ML estimates for known or invented materials

Formula & Symmetry & Functional & Atomization energy per atom [eV per atom] \\
\hline
LiNb₃O₈ & P2₁/m & ML-r2SCAN+rVV10 & 6.61 \\